Machine-learning estimates, not calculations

ML-hybrid DFT (HSE06) predicts that F on O's site next to interstitial O in wurtzite ZnO in P63mc has a binding energy (positive if they attract) (Fermi level at the valence band's top) of -0.42 eV.
ML-predicted hybrid DFT (HSE06) gives a native gallium interstitial neighboring a manganese interstitial defect in wurtzite gallium mononitride in P6_3mc a binding energy (positive if they attract) (Ga_i(+3) + Mn_i(+1) → Ga_i–Mn_i(+4)) of -0.82 eV.